ML-r2SCAN+rVV10 predicts that Fe1 La2 Te4 [I-4m2, No. 119] has a volume of 31 Å³ per atom.